# Machine-learning estimates for possibly hypothetical materials (not first-principles results)

CaSnS2 (space group No. 11) by ML-r2SCAN and r2SCAN+rVV10 → low-frequency dielectric constant 52
GaFeIr3W (space group Pm) by ML-r²SCAN → predicted energy band gap 0.0 eV